Estimates, from a fitted model

For each compound: ML-estimated band gap [eV]; ML-estimated bulk modulus B [GPa]
LiSb3(BiO3)4 | 3.0 60
NaAg3TiTe4 | 1.3 25.4
LiO15 | 2.5 12.2
Na6W6S2O25 | 4.0 45.2
TmGa3Bi4O12 | 3.1 88
MnCrPS | 0.57 96
potassium trivanadate | 2.1 53
Ba3BiSb3O12 | 3.1 119